Estimated by a model fitted to DFT

orthorhombic CuSbS2 (001)/hexagonal ZnS (10-10) [4H polytype] by ML-estimated r2SCAN+rVV10 -> work of separation per unit area 0.6 J m-2
tetragonal TaO2 (110)/tetragonal PbTiO3 (100) by ML-estimated r2SCAN+rVV10 (remark: this method failed a lab check: work of separation) -> work of separation per unit area 1.8 J m-2
tetragonal PdHg (110)/cubic HoTl (110) by ML-estimated r2SCAN+rVV10 -> work of separation per unit area 2.16 J m-2
hexagonal PtSn (10-10)/trigonal TiSe2 (0001) by ML-estimated r2SCAN+rVV10 -> work of separation per unit area 0.61 J m-2